# Learned estimates of DFT results (not first-principles results)

compound, space group, functional, "bandgap (r2SCAN, SOC not included) [eV]"
Ba5O2Sb2, "C2/m, No. 12", ML-r2SCAN, 1.35
K2O12P4Pd, "C2/c, No. 15", ML-r2SCAN, 2.32
ScInS2, P63/mmc, ML-r2SCAN, 0.60
Ba5S2Si2, "Cmce, No. 64", ML-r2SCAN, 0.85
ZrAsO4, Cm, ML-r2SCAN, 4.31
strontium magnesium molybdenum nitride (SrMg2MoN4), "Pmn2_1, No. 31", ML-r2SCAN, 3.00
copper scandium oxide (CuSc5O8), "F-43m, No. 216", ML-r2SCAN, 1.66
F5Li2OTa, "C2, No. 5", ML-r2SCAN, 5.74